Estimated by a model fitted to DFT

We ran ML-HSE on F replacing O paired with C replacing In (F_O–C_In) in bixbyite In2O3 (Ia-3) and found that its pairing energy for neutral defects (> 0 is attractive) is 0.7 eV.
When Ru_i diffusion in polar orthorhombic HfO2 (Pca2_1) (q=+1) is calculated with surrogate HSE, the migration barrier is 2.58 eV.
When Ga_i diffusion in tetragonal SrTiO3 (I4/mcm) (q=+1) is calculated with ML-predicted HSE, the migration barrier is 0.94 eV.
When Co_i diffusion in 3C-SiC (F-43m) (q=+3) is calculated with surrogate r²SCAN, the migration barrier is 3.4 eV.
We ran ML-predicted HSE on interstitial Na paired with antisite Si on the N sublattice (Na_i–Si_N) in β-Si3N4 (remark: shallow levels aren't counted) and found that its transition level (2+/0) above Ev is 2.45 eV.
We ran ML-HSE on interstitial Na paired with F replacing O (Na_i–F_O) in alpha-quartz SiO2 and found that its pairing energy for Fermi energy at the valence band edge (> 0 is attractive) is -1.07 eV.
When Ta replacing Y paired with Sc replacing Y (Ta_Y–Sc_Y) in cubic Y2O3 is calculated with surrogate HSE (remark: shallow levels aren't counted), the donor level (+/0) above Ev is 4.85 eV.
When Si replacing Ga paired with As replacing Ga (Si_Ga–As_Ga) in GaN is calculated with estimated HSE (remark: shallow levels aren't counted), the transition level (3+/+) above Ev is 1.91 eV.
When P on N's site next to interstitial H in wurtzite AlN (P63mc) is calculated with surrogate HSE (remark: shallow levels aren't counted), the transition level (+/-) above Ev is 3.41 eV.
When interstitial Cl paired with B replacing Ga (Cl_i–B_Ga) in monoclinic Ga2O3 is calculated with estimated HSE, the pairing energy for Fermi energy at mid-gap (> 0 is attractive) is 0.96 eV.
We ran ML-estimated HSE on Na replacing Ca paired with Hf replacing Ca (Na_Ca–Hf_Ca) in fluorite CaF2 (remark: shallow levels aren't counted) and found that its double acceptor level (-/2-) above Ev is 9.39 eV.
We ran ML-HSE on C on O's site next to a vacancy of O in rutile GeO2 (P42/mnm) (remark: shallow levels aren't counted) and found that its double donor level (2+/+) above Ev is 1.58 eV.
We ran estimated HSE on antisite Ga on the Zn sublattice paired with Ag replacing In (Ga_Zn–Ag_In) in InGaZnO4 (P2/m) (modeled as an ordered alloy) (remark: shallow levels aren't counted) and found that its donor level (+/0) above Ev is 0.44 eV.
When As on O's site next to Na on Zn's site in wurtzite ZnO (P63mc) is calculated with surrogate HSE (remark: shallow levels aren't counted), the acceptor level (0/-) below Ec is 0.89 eV.
We ran estimated HSE on Lu replacing Ga paired with C replacing As (Lu_Ga–C_As) in GaAs and found that its pairing energy for (C_As–Lu_Ga)′ from C_As′ + Lu_Ga^{×} (> 0 is attractive) is 0.25 eV.
When W replacing Hf paired with Ag replacing Hf (W_Hf–Ag_Hf) in HfZrO4 (Pc) (modeled as an ordered alloy) is calculated with ML-HSE, the pairing energy for (Ag_Hf–W_Hf)′′′′′ from Ag_Hf′′′ + W_Hf′′ (> 0 is attractive) is -0.52 eV.
When Mo_i diffusion in θ-Al2O3 (C2/m) (q=0) is calculated with surrogate r²SCAN, the migration barrier is 0.78 eV.
We ran estimated HSE on a substitutional Zn impurity at the B site paired with a N self-interstitial in c-BN (remark: shallow levels aren't counted) and found that its double donor level (2+/+) above Ev is 0.36 eV.
We ran ML-estimated HSE on interstitial K next to interstitial N in Si2N2O (Cmc21) (remark: shallow levels aren't counted) and found that its transition level (0/2-) below Ec is 2.5 eV.
When Se on Si's site next to interstitial Co in diamond cubic Si (Fd-3m) is calculated with estimated HSE, the pairing energy for neutral defects (> 0 is attractive) is 0.63 eV.
When Pt migration by the interstitial mechanism in LiTaO3 (R3c) (rhombohedral, charge +2) is calculated with estimated HSE, the migration barrier is 2.21 eV.
We ran ML-estimated HSE on C on O's site next to Ga on Si's site in HfSiO4 (I41/amd) and found that its pairing energy for neutral defects (> 0 is attractive) is 3.21 eV.
When interstitial vanadium diffusion in AlAs (q=0) is calculated with estimated r²SCAN, the migration barrier is 1.48 eV.
When interstitial vanadium paired with S replacing O in baddeleyite (ZrO2) is calculated with ML-HSE, the pairing energy for (S_O–vanadium_i)^{•} from S_O^{×} + vanadium_i^{•} (> 0 is attractive) is 0.41 eV.
We ran ML-predicted HSE on As on Zn's site next to Cl on Te's site in ZnTe (F-43m) and found that its pairing energy for (As_Zn–Cl_Te)′′ from As_Zn′ + Cl_Te′ (> 0 is attractive) is 0.57 eV.
We ran surrogate r²SCAN on Fe_i diffusion in ordered zinc-blende SiGe (F-43m) (q=+3) and found that its migration barrier is 0.88 eV.
We ran surrogate HSE on Si on Ge's site next to interstitial Na in diamond-cubic Ge (Fd-3m) and found that its pairing energy for (Si_Ge–Na_i)^{•} from Si_Ge^{×} + Na_i^{•} (> 0 is attractive) is -0.01 eV.
We ran surrogate HSE on interstitial Be paired with Na replacing Ti (Be_i–Na_Ti) in anatase TiO2 and found that its pairing energy for (Na_Ti–Be_i)^{••} from Na_Ti^{×} + Be_i^{••} (> 0 is attractive) is 0.27 eV.